Predictions of a model fitted to DFT for known or invented materials (not simulated directly):

ML-DFT-r2SCAN gives Ge3Fe (Pnma) a bulk resistivity at room temperature of 71 μΩ·cm.

ML-PBEsol with spin–orbit coupling gives LaPtGe (No. 109) a bulk resistivity at room temperature of 126 μΩ·cm.

ML-DFT-r2SCAN gives Hf2RhGe2 (No. 127) a bulk resistivity at room temperature of 74 μΩ·cm.

ML-DFT-PBEsol predicts that Ca3Pd2Ga2 (Pbcm) has a bulk resistivity at room temperature of 68 μΩ·cm.

ML-PBEsol with spin–orbit coupling gives CeTi2N (No. 65) a bulk resistivity at room temperature of 38.9 μΩ·cm.

ML-DFT-r2SCAN predicts that LiMn2Al8 (Cm) has a bulk resistivity at room temperature of 64 μΩ·cm.

ML-DFT-r2SCAN gives FeTaBi2 (No. 99) a bulk resistivity at room temperature of 33.3 μΩ·cm.

ML-DFT-r2SCAN gives Ti8OBr4 (No. 115) a bulk resistivity at room temperature of 134 μΩ·cm.